Machine-learned estimates follow: all values approximate what the named method would give, and none is a calculation or measurement. Some random noise has been added.

The estimated hybrid DFT (HSE06) number for the binding energy (positive if they attract) (between neutral defects) of a Nb dopant on an Al site paired with a Bi dopant on an Al site in alpha-Al2O3 is about 1.92 eV.
Here the association energy for neutral pair from neutral constituents (positive means attraction) for interstitial N complexed with interstitial Al in cubic Y$_{2}$O$_{3}$ is given by estimated hybrid DFT (HSE06) as about 5.66 eV.
The entry for the Zn-Sb pair (Znᵢ–Sb(In)) in CuAu-I ordered GaInAs₂ (P4̄m2, #115, chemically ordered alloy) records the estimated hybrid DFT (HSE06) binding energy for neutral pair from neutral constituents (positive if bound) as about 0.2 eV.
At the estimated hybrid DFT (HSE06) level, the complex binding energy (neutral defects, energy cost of separating the pair) for Zn on Sn's site next to interstitial Ag in rutile SnO2 (P42/mnm) is 3.5 eV.
The entry for a Sn–N defect pair (Sn(Ga)–N(Sb)) in gallium antimonide records the estimated hybrid DFT (HSE06) binding energy Eb (neutral defects, isolated defects minus complex) as 0.8 eV.
The complex binding energy for neutral defects (energy released on pairing) that estimated hybrid DFT (HSE06) assigns to the Nb-S pair (Nb_i–S_O) in cuprite red copper oxide is -0.21 eV.
Entry for a Ca–Si defect pair (Ca$_\text{Zn}$–Si$_\text{Te}$) in ZnTe: estimated hybrid DFT (HSE06) pair binding energy (positive if bound) for neutral pair from neutral constituents = 0.4 eV.
System: the Ag$_\text{i}$-Na$_\text{i}$ associate in theta-Al$_{2}$O$_{3}$; functional: estimated hybrid DFT (HSE06); association energy (positive means attraction) for neutral defects: 0.5 eV.
Estimated hybrid DFT (HSE06) predicts the association energy for neutral defects (isolated defects minus complex) for Ta on Ge's site next to interstitial Mo in rutile GeO2 (P42/mnm) to be 1.0 eV.
Result for a single Ag adatom and an adsorbed Mn atom on neighbouring sites in 1L WS2, estimated hybrid DFT (HSE06) level, pair dissociation energy (energy needed to split the neutral pair into isolated neutral defects): 1.5 eV.
Checked the estimated hybrid DFT (HSE06) binding energy of the complex for neutral defects (energy released on pairing) for B on Sn's site next to Cl on O's site in alpha-SnO (P4/nmm) and got -0.5 eV.
Our estimated hybrid DFT (HSE06) estimate of the pairing energy for neutral pair from neutral constituents (positive if bound) for the Sb-N pair (SbGa–NAs) in CuAu-I ordered InGaAs2 (chemically ordered alloy) is 0.83 eV.
With the estimated hybrid DFT (HSE06) functional, the association energy (energy released on pairing, with all species neutral) for the Zn-on-W substitution as a nearest neighbour of an adsorbed S atom in 1L WS2 works out to 1.2 eV.
Based on estimated hybrid DFT (HSE06), the E_b (positive means attraction) for neutral defects for a pair made of a W-for-Zn substitution and a Sr-for-Ga substitution (WZn–SrGa) in GaInO4Zn (P2/m, an ordered alloy) is estimated at 3.78 eV.
For the binding energy of the complex for neutral pair from neutral constituents (> 0 is attractive) for a C–Cr defect pair (Cᵢ–Crᵢ) in fluorite ceric oxide, the estimated hybrid DFT (HSE06) value is about 3.2 eV.
The pairing energy (neutral defects, > 0 is attractive) that estimated hybrid DFT (HSE06) assigns to the C-Mn pair (Cᵢ–Mnᵢ) in AsGa is about 2.80 eV.
